Neural-network predictions for possibly hypothetical materials:

Formula & Theory & Rigid work of separation [J/m2] \\
\hline
monolayer PtTe2 on Y(0001) & ML-r2SCAN+rVV10 & 2.14 \\
phosphorene monolayer on a Bi(0001) electrode & ML-r2SCAN+rVV10 & 0.36 \\
monolayer InSe on Ir(100) & ML-r2SCAN+rVV10 & 2.04 \\
arsenene monolayer on a Nb(110) electrode & ML-r2SCAN+rVV10 & 2.81 \\